According to ML-r2SCAN with HSE06 band edges, La_Cu in Cu2InAlTe4 (No. 121) (remark: further charges may be stable) has a donor level (+1/0) above Ev of 0.94 eV.